# Predictions of a model fitted to DFT (not simulated directly)

[ML-r²SCAN] SrZnAl2S5(103) slab in P4/nnc, no. 126: ionization potential (IP) = 5.9 eV
[ML-r2SCAN+rVV10] Cd3BeS4 in P42_12, no. 90: lattice contribution to the thermal conductivity at 300 K (directional average, single isotope per element, r2SCAN + BTE) = 5 W/m-K